A fitted model's guesses.

## Pm3̄m FeCo(110)/P4₂/mnm SnO₂(110) Schottky contact
ML-r2SCAN+rVV10 with HSE06 band edges results
remark: this method failed a lab check
electron barrier: -0.19 eV

## a-Sc₀.₄₇Al₀.₄₁Si₀.₁₂O₁.₅₆
an ML model of a learned potential results
density: 3.30 g/cm³